These calculated values have been blurred a little, so none is exact

{"formula": "β-gallium(III) oxide", "case": "Ga_i", "xc": "approximate HSE06", "(+3/+1) level relative to the valence band maximum [eV]": 3.33}